compound; symmetry; method; interband ε2 (1.25 eV)
hexagonal PdCuIr; P-6m2; ML-r2SCAN meta-GGA; 45
orthorhombic YSmGe2; Pbam; ML-r2SCAN meta-GGA; 16
rhombohedral Ga2Co7Y3; R-3m; ML-r2SCAN meta-GGA; 38
orthorhombic LaCaSb4; Cmmm; ML-r2SCAN+rVV10; 16
Sc3Au4Ga7; C2/m; ML-r2SCAN meta-GGA; 39
ZrRuRhZn; Pmmm; ML-r2SCAN meta-GGA; 16
monoclinic Ti4SbTe5; C2/m; ML-r2SCAN meta-GGA; 19
orthorhombic NiMg2Ge2; Cmme; ML-r2SCAN meta-GGA; 20
monoclinic Zn3Pt2Ba4; C2/m; ML-r2SCAN meta-GGA; 23
tetragonal Pd4NiV5; P4/mmm; ML-r2SCAN meta-GGA; 39
tetragonal Au2Nb2Ta; I4/mmm; ML-r2SCAN meta-GGA; 29
orthorhombic In5Cu2La; Immm; ML-r2SCAN meta-GGA; 50
orthorhombic Ni5Co8Zr10La3C33; C222; ML-r2SCAN meta-GGA; 22
rhombohedral Pt2Pd8Cu3Ga6Y8; R-3m; ML-r2SCAN meta-GGA; 24
triclinic Pt30Sn3Ag5Ga2; P-1; ML-r2SCAN meta-GGA; 44
ScZr2Pd2; I4/mmm; ML-r2SCAN meta-GGA; 31
cubic Pt2Y; Fd-3m; ML-r2SCAN meta-GGA; 29
monoclinic Ru2Ba2Si2C; C2/m; ML-r2SCAN meta-GGA; 13
trigonal Sn6Hf18SbTe19; P3m1; ML-r2SCAN meta-GGA; 13
hexagonal Mo2GeC; P63/mmc; ML-r2SCAN meta-GGA; 36
cubic CaLaPAg; F-43m; ML-r2SCAN meta-GGA; 5.6
PtNiSb2; P4/nmm; ML-r2SCAN meta-GGA; 32
monoclinic Zr3C2H; C2/c; ML-r2SCAN meta-GGA; 17
tetragonal Zn2Co; I4/mmm; ML-r2SCAN meta-GGA; 30